A fitted model's guesses for possibly hypothetical materials (not calculations).

[ML-r²SCAN+U] Sc2GeSiO6 [P1, triclinic], for T = 300 K: heat capacity weighted anharmonic linewidth percent of frequency = 2.46